Q: What does ML-DFT-r2SCAN give for Li3MgAg6 (P21/m)?
A: The bulk modulus B$_{0}$ is 61 GPa.

Task: estimate the ML-DFT-r2SCAN result for VNiAl (Imma).
Answer: bulk modulus B$_{0}$ 155 GPa

Task: estimate the ML-DFT-r2SCAN result for Th$_{5}$Pa$_{7}$Cs$_{4}$Ge$_{10}$Se$_{14}$ (P1).
Answer: bulk modulus B$_{0}$ 34.7 GPa

Task: estimate the ML-r2SCAN+rVV10 result for IrW$_{5}$Ta$_{6}$ (Immm).
Answer: bulk modulus B$_{0}$ 274 GPa

Q: What does ML-DFT-r2SCAN give for CsWSbO6 (Ima2)?
A: The bulk modulus B$_{0}$ is 116 GPa.

Task: estimate the ML-DFT-r2SCAN result for MnBrCl (Pnma).
Answer: bulk modulus B$_{0}$ 23.4 GPa

Q: What does ML-r2SCAN+U give for TiMnO4 (C2/m)?
A: The bulk modulus B$_{0}$ is 186 GPa.

Task: estimate the ML-DFT-r2SCAN result for Cu$_{15}$Ag$_{2}$Th$_{2}$ (R$\bar{3}$m).
Answer: bulk modulus B$_{0}$ 132 GPa

Task: estimate the ML-r2SCAN+U result for K2CuF4 (Cmce).
Answer: bulk modulus B$_{0}$ 44.0 GPa

Task: estimate the ML-DFT-r2SCAN result for ScNaCs$_{2}$F$_{6}$ (Fm$\bar{3}$m).
Answer: bulk modulus B$_{0}$ 41.3 GPa

Task: estimate the ML-r2SCAN+rVV10 result for Zn$_{9}$Be$_{3}$P$_{8}$ (Fddd).
Answer: bulk modulus B$_{0}$ 82 GPa

Q: What does ML-r2SCAN+rVV10 give for ZrHfNi$_{2}$S$_{6}$ (P312)?
A: The bulk modulus B$_{0}$ is 70 GPa.

Task: estimate the ML-r2SCAN+rVV10 result for ZrGa2S4O (C2/m).
Answer: bulk modulus B$_{0}$ 38.9 GPa

Task: estimate the ML-DFT-r2SCAN result for ErTa10Nb28C39 (Immm, orthorhombic).
Answer: bulk modulus B$_{0}$ 312 GPa

Task: estimate the ML-DFT-PBEsol result for Ag5Cd3Ca4 (P-6m2).
Answer: bulk modulus B$_{0}$ 52 GPa

Q: What does ML-DFT-r2SCAN give for BaTe$_{3}$O$_{8}$ (C2/c)?
A: The bulk modulus B$_{0}$ is 57 GPa.

Task: estimate the ML-DFT-r2SCAN result for Hg$_{3}$Cu$_{6}$CdMg$_{2}$Se$_{9}$S$_{3}$ (C2).
Answer: bulk modulus B$_{0}$ 63 GPa

Q: What does ML-DFT-r2SCAN give for NiCo$_{3}$Ti$_{4}$ (R$\bar{3}$m)?
A: The bulk modulus B$_{0}$ is 160 GPa.

Task: estimate the ML-DFT-r2SCAN result for Ru$_{3}$MnV$_{2}$ (P4/mmm).
Answer: bulk modulus B$_{0}$ 234 GPa

Q: What does ML-r2SCAN+rVV10 give for La6CuW2O13Cl5 (P-1)?
A: The bulk modulus B$_{0}$ is 102 GPa.

Q: What does ML-DFT-r2SCAN give for Mg$_{4}$Ta$_{7}$ (C2/m)?
A: The bulk modulus B$_{0}$ is 104 GPa.

Q: What does ML-DFT-r2SCAN give for Ni$_{3}$La$_{4}$Ge$_{12}$ (Pbam)?
A: The bulk modulus B$_{0}$ is 90 GPa.

Q: What does ML-DFT-r2SCAN give for Ti$_{4}$GaSe$_{8}$ (F$\bar{4}$3m)?
A: The bulk modulus B$_{0}$ is 59 GPa.

Q: What does ML-DFT-PBEsol give for Ti$_{4}$SrO$_{12}$ (Im$\bar{3}$m)?
A: The bulk modulus B$_{0}$ is 175 GPa.